Neural-network predictions for real and hypothetical materials:

With ML-r2SCAN, we obtain for amorphous As73Co27 oxynitride with 7% N (remark: a learned potential made the glass) a per-atom formation energy of -1.8 eV per atom.
With ML-r2SCAN+rVV10 with HSE06 band edges, we obtain for the Nb (110) [Im-3m]/ScAlN2 (010) [Pmc21] [wurtzite (10-10)] interface, lattice match 4 (remark: this method failed a lab check) an E_c − E_F at the interface of 1.6 eV.
With ML-r2SCAN, we obtain for La7Rh6 (space group No. 176) (remark: without LO-TO splitting) a maximum zone-center phonon frequency (no LO-TO splitting) of 149 cm⁻¹.
Calculations on the LaRu2/3C-SiC (110) interface with ML-r2SCAN with HSE06 band edges (remark: this method failed a lab check) yield an E_c − E_F at the interface of 0.6 eV.
With ML-r2SCAN+rVV10, we obtain for a (100) slab of Sr3ScAl2O8 (space group No. 15) a surface energy of 1.2 J/m^2.
Calculations on Hf51Te39Ge10 glass with ML-r2SCAN+rVV10 (remark: a learned potential made the glass) yield an energy of formation ΔE_f of -0.6 eV per atom.
Calculations on the (100) surface of RbHfScIn (space group Amm2) with ML-RPBE yield an oxygen adsorption energy calculated with the RPBE functional of -1.7 eV.
With ML-r2SCAN, we obtain for FeCo5Sc4 (space group R-3m) a shear modulus of elasticity of 74 GPa.
Calculations on R-3m Y2C(0001) on Pmn21 Cu3AsS4(010) with ML-r2SCAN+rVV10 with HSE06 band edges (remark: this method failed a lab check) yield an E_c − E_F at the interface of 0.3 eV.
Calculations on Cs5Ta2Nb3O10F10 (space group No. 8) with ML-r2SCAN (remark: without LO-TO splitting) yield a maximum zone-center phonon frequency (no LO-TO splitting) of 954 cm⁻¹.
Calculations on a native P interstitial (P_i) in BeAlGe3P3 (space group No. 122) with ML-r2SCAN with HSE06 band edges (remark: further charges may be stable) yield a (+/0) defect level above the top of the valence band of 0.5 eV.
Calculations on S47As31Se13Si9 glass with ML-r2SCAN+D3 (remark: a learned potential made the glass) yield a predicted bandgap without tail states of 2.1 eV.
Calculations on Li on Ba's site in Ba4FeO5 (space group I4/m) with ML-r2SCAN with HSE06 band edges (remark: further charges may be stable) yield a (0/−) defect level above the top of the valence band of 0.7 eV.
Calculations on an Al-on-Zr substitution (Al_Zr) in ZrHfSe4 (space group No. 13) (at the allowed chemical potentials that minimize its formation energy) with ML-r2SCAN with HSE06 band edges (remark: further charges may be stable) yield a formation energy with the Fermi level at midgap of 0.8 eV.
With ML-r2SCAN, we obtain for BeAl2SiN4 (space group No. 31) a static dielectric constant κ of 9.
With ML-r2SCAN, we obtain for TiWCu2 (space group No. 72) an E_f of 0.0 eV per atom.
With ML-r2SCAN, we obtain for a neutral Sn vacancy in LuSc26Sn4 (space group P4/m) (Sn-rich) an E_f of 3.8 eV.
With ML-r2SCAN+U, we obtain for a (010) slab of AgNi(CO3)2 (space group No. 15) an ionization potential (IP) of 7.0 eV.
With ML-HSE06, we obtain for TiGe2O6 (space group No. 15) an E_f of -2.2 eV per atom.
Calculations on Sr2CdN2 (space group No. 139) (T/K = 300) with ML-r2SCAN yield a κ_L (isotopically pure) of 7 W/mK.
With ML-r2SCAN, we obtain for SrAsO2(OH) (space group No. 4) a predicted energy band gap of 4.7 eV.
Calculations on Ti4GaGe (space group Pmma) with ML-r2SCAN yield a predicted energy band gap of 0.0 eV.
With ML-r2SCAN, we obtain for a neutral Sr vacancy in SrCuTa2O7 (space group P21/c) (Sr-rich) an E_f of 9.5 eV.
Calculations on Ba12Sr4Zn8Ga3P (space group Cm) with ML-r2SCAN (remark: without LO-TO splitting) yield a maximum zone-center phonon frequency (no LO-TO splitting) of 199 cm⁻¹.